Q: What does ML-r2SCAN meta-GGA give for La2Ag3 (space group I4/mmm)?
A: The interband ε2 (0.5 eV) is 60.

Task: estimate the ML-r2SCAN meta-GGA result for Mg2ScTaN4 (space group No. 31).
Answer: estimated least direct gap slope with log volume -1.7 eV

Task: estimate the ML-r2SCAN+rVV10 result for Te3Se (space group No. 87).
Answer: mean interband ε2 from 800 to 2500 nm 48

Q: What does ML-r2SCAN meta-GGA give for CoMo6Cr (space group Amm2)?
A: The cohesive energy is 5.2 eV/atom.